Surrogate-model predictions

TiSi2(001) (Cmcm)/cubic LaS(100) junction by ML-predicted r2SCAN+rVV10 -> ideal work of separation (W_sep) 1.36 J m⁻²
Fm-3m Ag(110) on Ibam Ba2ZnSb2(110) by ML-predicted r2SCAN+rVV10 (remark: this method failed a lab check: work of separation) -> ideal work of separation (W_sep) 1.12 J m⁻²
F-43m ScNiSb(110) on Fm-3m Rb2S(110) by ML-predicted r2SCAN+rVV10 -> ideal work of separation (W_sep) 0.99 J m⁻²
cubic LaRh2(110)/MgCu2-type NdPt2(110) junction by ML-predicted r2SCAN+rVV10 -> ideal work of separation (W_sep) 3.91 J m⁻²
cubic ScAs(100)/orthorhombic Ca2SnO4(010) junction by ML-predicted r2SCAN+rVV10 (remark: this method failed a lab check: work of separation) -> ideal work of separation (W_sep) 1.37 J m⁻²
tetragonal Zr3Te(110)/cubic ZrN(100) junction by ML-predicted r2SCAN+rVV10 -> ideal work of separation (W_sep) 2.88 J m⁻²
F-43m BP(100) on Fm-3m SnF3(100) by ML-predicted r2SCAN+rVV10 -> ideal work of separation (W_sep) 1.26 J m⁻²
cubic LuRh2(111)/tetragonal CdZnTe2(001) [zincblende (100)] junction by ML-predicted r2SCAN+rVV10 (remark: this method failed a lab check: work of separation) -> ideal work of separation (W_sep) 1.91 J m⁻²
hexagonal Re(10-11)/tetragonal Nb21S8(100) junction by ML-predicted r2SCAN+rVV10 -> ideal work of separation (W_sep) 4.56 J m⁻²
Cu2O(111) covered by Pt3Sn(111) by ML-predicted r2SCAN+rVV10 (remark: this method failed a lab check: a work of adhesion's change between two substrates) -> separation work 2.27 J m⁻²
P63/mmc V2AlC(0001) on P42/mnm GeO2(101) by ML-predicted r2SCAN+rVV10 (remark: this method failed a lab check: work of separation) -> ideal work of separation (W_sep) 4.64 J m⁻²
Al(111) on MoC(10−11) (tungsten carbide structure) by ML-predicted r2SCAN+rVV10 (remark: this method has passed no lab check, and failed one on pairs that react) -> separation work 3.36 J m⁻²
hexagonal Pt2B(0001)/MgCu2-type YNi2(111) junction by ML-predicted r2SCAN+rVV10 -> ideal work of separation (W_sep) 3.96 J m⁻²
rhombohedral Pt3Te4(0001)/cuprite Cu2O(111) junction by ML-predicted r2SCAN+rVV10 (remark: this method failed a lab check: work of separation) -> ideal work of separation (W_sep) 0.89 J m⁻²
cubic ScAl3(111)/face-centered cubic Pb(110) junction by ML-predicted r2SCAN+rVV10 -> ideal work of separation (W_sep) 1.3 J m⁻²
cubic MgPd(100)/α-V3S(110) junction by ML-predicted r2SCAN+rVV10 -> ideal work of separation (W_sep) 3.28 J m⁻²